Cs2NaCl4 (C2/m, no. 12)
functional: ML-HSE06
electronic dielectric constant: 2.55

Ba2Ca2Br3Cl3O (P63mc, no. 186)
functional: ML-HSE06
electronic dielectric constant: 3.20

MnScSeS (P3m1, no. 156)
functional: ML-r²SCAN
r2SCAN electronic dielectric constant: 8.4

MgRb2O4 (Fd-3m, no. 227)
functional: ML-r²SCAN
electronic dielectric constant: 2.60